Estimates from a network trained on simulations:

With ML-r2SCAN+rVV10 with HSE06 band edges, we obtain for P6$_3$/mmc molybdenum disulfide (0001) on top of Fm-3m sodium selenide (110) a VBO (MoS$_2$ relative to Na$_2$Se) of -0.06 eV.

Calculations on the ordered AgZrNTe$_{0.5}$Se$_{0.5}$(104) surface in No. 129 with ML-DFT-r2SCAN yield an E$_{surf}$ of 0.66 J m⁻².

With ML-DFT-r2SCAN, we obtain for Y3Mg2Pd2 in P63/mmc a plasma frequency ω$_p$ of 2.61 eV.

Calculations on the In$_2$Pt$_3$(011) surface in No. 25 with ML-DFT-r2SCAN yield an electron work function of 4.63 eV.

With ML-DFT-r2SCAN, we obtain for the (100) surface of Fe2CoSn in F-43m an electron work function of 4.12 eV.

Calculations on Si$_{0.56}$Sr$_{0.34}$P$_{0.1}$O$_{1.71}$ glass with ML-DFT-r2SCAN (remark: a learned potential made the glass) yield a static relative permittivity ε$_r$ of 7.21.

Calculations on I-42d cadmium germanium arsenide (101) covered by Pa-3 palladium diantimonide (100) with ML-r2SCAN+rVV10 with HSE06 band edges (remark: this method failed a lab check) yield an electron barrier height of 0.26 eV.

With ML-DFT-r2SCAN, we obtain for Mg$_3$Mn$_3$Mo$_4$W$_4$ in No. 156 a plasma frequency ω$_p$ of 2.39 eV.

Calculations on Ba$_7$LaO$_{48}$Ta$_{15}$Tc in No. 107 with ML-DFT-r2SCAN yield a bulk modulus of 149 GPa.

Calculations on the gallium nitride (11−20)–zinc (0001) interface with ML-r2SCAN+rVV10 (remark: this method failed a lab check) yield a work of separation W$_{sep}$ of 1.16 J m⁻².

Calculations on manganese/a-ZrO$_2$ with ML-DFT-r2SCAN (remark: a learned potential made the glass) yield an unrelaxed work of separation of 3.01 J m⁻².

Calculations on a film of a-AlNbO$_4$ on germanium with ML-r2SCAN with hybrid band edges (remark: a learned potential made the glass; this method failed a lab check) yield a CBO (AlNbO$_4$ relative to Ge) of 1.58 eV.

With ML-DFT-r2SCAN, we obtain for Pd$_3$B/InAlP$_2$ (110) an interfacial energy per unit area (γ$_{int}$) of 0.21 J m⁻².

Calculations on O$_{56}$Ru$_7$V$_{17}$ in No. 2 with ML-r2SCAN+U yield a formation enthalpy of -2.02 eV atom⁻¹.

With ML-r2SCAN on a learned potential's paths, we obtain for vacancy-mediated Pb self-diffusion in As$_3$Cs$_3$Mn$_2$O$_{22}$Pb$_3$Re$_2$ in No. 14 (ion charge: 2, path: the easiest) a migration energy ΔE$_m$ of 1.72 eV.

Calculations on Br$_{24}$K$_2$Li$_4$SbSc$_3$Sr$_3$ in No. 6 with ML-r2SCAN+rVV10 yield a hole effective mass of 6.4 mₑ.

Calculations on P213 CoSi(111) on Pnma SrSnO3(010) with ML-r2SCAN+rVV10 with HSE06 band edges (remark: this method failed a lab check) yield an electron barrier height of 0.66 eV.

Calculations on the neutral point defect v$_\text{O}$ in Na$_6$OTe$_2$ in No. 164 (μ_O at the O-rich limit) with ML-DFT-r2SCAN yield a defect formation enthalpy ΔH$_f$ of 5.16 eV.

Calculations on the CaIn$_4$Mg(010) surface in No. 63 with ML-r2SCAN+rVV10 yield an E$_{surf}$ of 0.68 J m⁻².

Calculations on Ge$_{0.07}$Sb$_{0.43}$Te$_{0.5}$ glass with ML-r2SCAN+rVV10 (remark: a learned potential made the glass) yield a Young's modulus E of 22.2 GPa.

With ML-r2SCAN+rVV10, we obtain for AlNa$_3$Se$_{12}$Te$_6$Zr$_3$ in No. 2 an electron band mass of 0.69 mₑ.

With ML-r2SCAN+rVV10, we obtain for the BrGaI$_4$K$_2$Tl$_2$(010) surface in No. 13 an E$_{surf}$ of 0.21 J m⁻².

Calculations on Cu$_2$InPd in No. 123 with ML-DFT-r2SCAN yield a plasma frequency ω$_p$ of 7.50 eV.

With ML-r2SCAN+rVV10, we obtain for Cd$_5$Po$_4$Se$_{16}$Sr$_{15}$ in No. 164 a G-modulus of 24.4 GPa.

With ML-DFT-HSE06, we obtain for CsHSn in No. 11 an estimated electronic band gap of 0.93 eV.

Calculations on the AlAs$_2$NaS$_6$(110) surface in No. 43 with ML-DFT-r2SCAN yield an IP of 5.86 eV.

Calculations on the point defect O$_\text{As}$ in As$_4$BeMgSn$_2$ in No. 82 with ML-r2SCAN+rVV10 with HSE06 band edges (remark: further charges may be stable) yield a donor level (0/1+) above E$_v$ of 0.19 eV.

Calculations on Fm-3m platinum (100) grown on I4/mcm Cr$_5$B$_3$ (001) with ML-r2SCAN+rVV10 (remark: this method failed a lab check) yield a work of separation W$_{sep}$ of 6.44 J m⁻².

With ML-DFT-r2SCAN, we obtain for O$_{12}$Rb$_4$SnU$_3$ in No. 229 a formation enthalpy of -2.86 eV atom⁻¹.

With ML-DFT-r2SCAN, we obtain for the C$_3$V$_2$Zr$_2$(001) surface in No. 12 a r²SCAN adsorption energy of H$_2$O of -1.36 eV.

Calculations on Sc4ZrIr in C2/m with ML-DFT-r2SCAN yield a formation enthalpy of -0.38 eV atom⁻¹.

Calculations on a chromium (100) contact to tin monosulfide monolayer with ML-r2SCAN+rVV10 yield an unrelaxed work of separation W$_{sep}$ of 4.76 J m⁻².